Output of a DFT surrogate for materials that may not exist (not first-principles results).

BaTmCuS3 [P3m1]; ML-DFT (r2SCAN); electronic permittivity by r2SCAN: 6.32
KFeO2 [R-3m]; ML-DFT (r2SCAN); electronic permittivity by r2SCAN: 4.72
K2MgSiSeS3 [C2, No. 5]; ML-DFT (r2SCAN); electronic permittivity by r2SCAN: 3.68
Mg7V4CuBi4O24 [P1, No. 1]; ML-DFT (r2SCAN); electronic permittivity: 4.31